Output of a DFT surrogate for materials that may not exist (not simulated directly).

Calculations on P4/mmm NbRu(101) on P42/mnm SnO2(110), fit 3 with ML-r²SCAN+rVV10 with HSE06 band edges (remark: this method failed a lab check) yield a hole barrier of 3.28 eV.